Estimates, from a fitted model

For each compound: ML-estimated bulk modulus [GPa]; ML-estimated thermal conductivity [W/(cm K)]
Ti2AlC0.29N0.71, 166 0.26
Nb₀.₉Y₀.₁C₀.₉₆₄, 272 0.27
Cs₂TeP₂Br₁₂, 10.5 0.0041
AgInCr₄O₈, 186 0.050
Ti₃Si₀.₈₅Ge₀.₁₅C₂, 182 0.36
LaFe₂, 76 0.08
In₇BiS₁₂, 49.4 0.010
Ti₂ZnC (P6₃/mmc), 137 0.26
Mn₄Ge₇, 91 0.079
Ge₂W₄P₆O₂₅, 74 0.043
Yb₅Pb₂.₇In₀.₃, 43.2 0.008
TiGeO4, 215 0.050
Ho₂Ti₂S₇, 83 0.009
TaFeTe₂.₇S₀.₃, 36.3 0.017
Sm₀.₀₂Ho₀.₉₈, 41.2 0.09
Sc₂C₃, 161 0.10